SnSe monolayer contacted by Co(0001) by ML-r2SCAN+rVV10 with HSE06 band edges (remark: this method failed a lab check) -> n-type barrier height 0.72 eV
non-crystalline Y-Si-La-O-N (cation ratio Y:Si:La = 61:26:13, N/(N+O) = 0.2) by an ML model of a learned potential -> mass density ρ_m 4.82 g/cm3
Ba2Sn [Pnma], Bi on Sn's site, in the growth that favours it most by ML-r2SCAN with HSE06 band edges (remark: further charges may be stable) -> formation energy ΔE_f with the Fermi level at the center of the bandgap -0.11 eV
bcc Co, dilute Cu solute by ML-DFT (r2SCAN) -> enthalpy of solution from the pure element 0.49 eV